Estimated by a model fitted to DFT

estimated HSE06 predicts that C(i)^-2 in ZrSiO4 (I41/amd) (zircon-type) has a migration energy of 1.3 eV.
estimated r2SCAN predicts that interstitially diffusing Co carrying total charge +1 in LiTaO3 (rhombohedral) has a kinetic barrier to long-range diffusion of 1.37 eV.
ML-predicted r2SCAN gives migration of interstitial N in GaP (F-43m) (zinc-blende, charge -1) a diffusion barrier of 1.45 eV.
surrogate r2SCAN gives the +4 state of Hf in interstitial configuration in In0.5Ga0.5As, with In and Ga in alternate (001) planes (the real alloy is mostly random) a migration barrier of 1.72 eV.
ML-predicted r2SCAN gives S atom at an interstitial site in charge state 0 in hexagonal La2O3 a rate-limiting migration barrier of 0.86 eV.
estimated r2SCAN gives the +4 state of the Cr interstitial in ZrO2 (monoclinic) a migration barrier of 2.18 eV.
estimated r2SCAN predicts that N on Ti moving with a neighbouring V_Ti in C54 TiSi2 has a migration barrier of 3.97 eV.
ML-estimated HSE06 predicts that migration of interstitial Nb in SiC (P63mc) (4H, charge +4) has a migration barrier of 2.28 eV.